Co4Te16OsRu3 in Fddd by ML-DFT-r2SCAN → absorption of a small sphere in water (400 to 700 nm) 9.2 μm²/μm³